{"compound": "Ru3NbZr2", "space_group": "P4/mmm", "method": "ML-DFT (r2SCAN)", "binding energy per atom relative to free atoms (SOC included) [eV per atom]": 6.58}
{"compound": "(310)-oriented InZnAgTe3 surface", "space_group": "Cm", "method": "ML-r²SCAN+rVV10", "estimated surface band gap [eV]": 0.57}
{"compound": "NbLaCa2O6", "space_group": "R3", "system": "calcium on the lanthanum site", "method": "ML-r²SCAN with HSE06 band edges", "remark": "further charges may be stable", "transition level ε(0/-) measured down from the CBM [eV]": 4.29}
{"compound": "La3Al2Sn3", "space_group": "Pmmm", "method": "ML-DFT (r2SCAN)", "binding energy per atom relative to free atoms (SOC included) [eV per atom]": 4.12}
{"compound": "IrNiSrO6", "space_group": "P312", "method": "ML-r²SCAN+U", "modulus of hydrostatic compression [GPa]": 104}
{"compound": "TaLi6RbO6", "space_group": "R-3m", "method": "ML-DFT (r2SCAN)", "mh* (ab plane) [m₀]": 1.60}
{"compound": "CuLuSrSe3", "space_group": "Cmcm", "method": "ML-r²SCAN shifted to the HSE06 gap", "ideal solar cell efficiency for a 0.5 μm thick absorber with direct absorption only [%]": 8.7}
{"compound": "cubic C (100) with a CdGeAs2 (101) overlayer", "method": "ML-r²SCAN+rVV10", "shortest distance across the interface [angstrom]": 1.94}
{"compound": "GeIr3B3", "space_group": "R-3", "method": "ML-DFT (r2SCAN)", "C12 [GPa]": 185}
{"compound": "Mg (10-11) with a Ti5Al2C3 (0001) overlayer, fit 4", "method": "ML-r²SCAN+rVV10", "Φ(Ti5Al2C3) − Φ(Mg) [eV]": 0.96}
{"compound": "PtVNi2Si2", "space_group": "P4mm", "method": "ML-DFT (r2SCAN)", "interband part of Im ε(ω) at a photon energy of 3 eV": 16.1}
{"compound": "ordered Cd0.5Zn0.5Te0.5S0.5", "space_group": "I2_12_12_1", "method": "ML-r²SCAN+rVV10", "energy of zero-point lattice vibrations [meV per atom]": 27.9}
{"compound": "RhAl8Gd7O24", "space_group": "P4/n", "method": "ML-DFT (r2SCAN)", "modulus of hydrostatic compression [GPa]": 210}
{"compound": "Au4Ir3CuLa8", "space_group": "R-3m", "method": "ML-DFT (r2SCAN)", "interband part of Im ε(ω) at a photon energy of 5 eV": 7.35}
{"compound": "HgPt6Sc", "space_group": "P4/mmm", "method": "ML-DFT (r2SCAN)", "interband part of Im ε(ω) at a photon energy of 2 eV": 30.1}
{"compound": "Mg2SiO4 (100) (olivine structure)/Ni (001) interface", "method": "ML-r²SCAN+rVV10", "remark": "this method failed a lab check", "W_adh (upper limit 2 × metal surface energy) [J/m^2]": 1.25}
{"compound": "CuCa2As", "space_group": "P2_1/m", "method": "ML-DFT (r2SCAN)", "imaginary relative permittivity (2nk) at 633 nm": 12.5}
{"compound": "TiPd2CuO7", "space_group": "P2/m", "method": "ML-r²SCAN+U", "volume magnetization μ0M [T]": 0.005}
{"compound": "BiScLaSe", "space_group": "R3m", "method": "ML-r²SCAN+rVV10", "interband part of Im ε(ω) at a photon energy of 0.75 eV": 9.7}
{"compound": "ReRhMg2", "space_group": "P3", "method": "ML-DFT (r2SCAN)", "interband part of Im ε(ω) at a photon energy of 1.5 eV": 25.9}
{"compound": "ScZnSiSb", "space_group": "P6/mmm", "method": "ML-r²SCAN+rVV10", "net magnetic moment μ [μB/atom]": 0.000}
{"compound": "Bi2Ca2O5", "space_group": "Pnma", "method": "ML-DFT (r2SCAN)", "largest frequency gap in the phonon band structure [cm⁻¹]": 35}
{"compound": "RhIr2Fe2Al2Nb", "space_group": "P-62m", "method": "ML-DFT (r2SCAN)", "estimated band gap with SOC [eV]": 0.00}
{"compound": "BaMg2WN4", "space_group": "Pmn21", "method": "ML-r²SCAN shifted to the HSE06 gap", "589 nm birefringence": 0.039}
{"compound": "C5H14AsF3O2Sb2", "space_group": "P-1", "method": "ML-r²SCAN+rVV10 shifted to the HSE06 gap", "long-wavelength index of refraction": 1.74}
{"compound": "calcium indate (CaIn2O4)", "space_group": "P4/n", "method": "ML-hybrid DFT (HSE06)", "αe [Å³ per formula unit]": 11.3}
{"compound": "In0.6875Al0.3125As0.6875P0.3125/In0.5Al0.3125Ga0.1875As on GaAs(001)", "method": "ML-HSE06 with spin–orbit coupling", "estimated bandgap of In0.5Al0.3125Ga0.1875As [eV]": 1.22}
{"compound": "C4CuAu", "space_group": "C2/c", "method": "ML-DFT (r2SCAN)", "transverse acoustic velocity [km s⁻¹]": 2.54}
{"compound": "Au2Ag3Y4", "space_group": "R3m", "method": "ML-DFT (r2SCAN)", "R(633 nm) [%]": 59.7}
{"compound": "ZnAu2Hf", "space_group": "I4/mmm", "method": "ML-DFT (r2SCAN)", "remark": "probably metallic, and in good metals electrons carry most of the heat", "minimum phonon thermal conductivity [W/(m·K)]": 0.508}
{"compound": "aluminum perrhenate (AlRe3O12)", "space_group": "P-3c1", "system": "at T = 300 K", "method": "ML-DFT (r2SCAN)", "median heat-carrier MFP [nm]": 9.1}
{"compound": "AlInZnTeS3", "space_group": "P1", "method": "ML-r²SCAN+rVV10 and r²SCAN", "maximum longitudinal piezoelectric strain coefficient [pC/N]": 4.9}